Within ML-r2SCAN+rVV10, Sr3La2Se6 [R3, No. 146] is found to have a hole effective mass in the ab plane of 1.59 m0.
MgCoSeO6 [P312, No. 149] was studied in ML-r2SCAN+U, where its hole effective mass in the ab plane equals 4.5 m0.
Sr2NiTiO5 [P4/mmm, No. 123] was studied in ML-DFT-r2SCAN, where its hole effective mass in the ab plane equals 0.90 m0.
BaFe2Sb2(PO4)6 [R-3, No. 148] was studied in ML-r2SCAN+U, where its hole effective mass in the ab plane equals 17.7 m0.
Within ML-r2SCAN+rVV10, C21H30RbF6Sb [R3] is found to have a hole effective mass in the ab plane of 16.7 m0.
Within ML-DFT-r2SCAN, Yb2WO6 [P321] is found to have a hole effective mass in the ab plane of 13.9 m0.
Cs2TlICl2 [I4/mmm, No. 139] was studied in ML-r2SCAN+rVV10, where its hole effective mass in the ab plane equals 0.61 m0.
Within ML-DFT-r2SCAN, MgLaCuO4 [I4mm, No. 107] is found to have a hole effective mass in the ab plane of 0.64 m0.
Within ML-r2SCAN+U, Ba4MgV2In2O13 [P-3m1, No. 164] is found to have a hole effective mass in the ab plane of 2.44 m0.
Within ML-DFT-r2SCAN, RaRuF6 [R-3m, No. 166] is found to have a hole effective mass in the ab plane of 22.6 m0.
C5H12N8O8 [I-4] was studied in ML-r2SCAN+rVV10, where its hole effective mass in the ab plane equals 11.1 m0.
Within ML-DFT-r2SCAN, YAg3S3 [R-3, No. 148] is found to have a hole effective mass in the ab plane of 0.97 m0.
RbNaTcF6 [P-31c] was studied in ML-r2SCAN+rVV10, where its hole effective mass in the ab plane equals 41 m0.
Within ML-r2SCAN+U, FeBi3(PO4)6 [R3, No. 146] is found to have a hole effective mass in the ab plane of 11.9 m0.
Within ML-r2SCAN+rVV10, Fr3ScTe8 [I-42m, No. 121] is found to have a hole effective mass in the ab plane of 0.68 m0.
AsTeBr [P3m1] was studied in ML-r2SCAN+rVV10, where its hole effective mass in the ab plane equals 0.72 m0.
Within ML-DFT-r2SCAN, BaLa6Si3B6O24F2 [P3m1, No. 156] is found to have a hole effective mass in the ab plane of 10.3 m0.
ZnIn2Po4 [I-4] was studied in ML-r2SCAN+rVV10, where its hole effective mass in the ab plane equals 0.34 m0.
Ca4Cr6NiPbO19 [P63mc] was studied in ML-r2SCAN+U, where its hole effective mass in the ab plane equals 10.6 m0.
CaGeF6 [R-3, No. 148] was studied in ML-DFT-r2SCAN, where its hole effective mass in the ab plane equals 19.3 m0.
KRbLiAs [P-3m1, No. 164] was studied in ML-r2SCAN+rVV10, where its hole effective mass in the ab plane equals 2.02 m0.
Li3Ca2ZnO2F5 [P-3m1, No. 164] was studied in ML-DFT-r2SCAN, where its hole effective mass in the ab plane equals 2.65 m0.
Within ML-DFT-r2SCAN, K2TiTeO6 [R3, No. 146] is found to have a hole effective mass in the ab plane of 9.6 m0.
Within ML-r2SCAN+rVV10, CsLiAg2Br4 [I-42m, No. 121] is found to have a hole effective mass in the ab plane of 0.79 m0.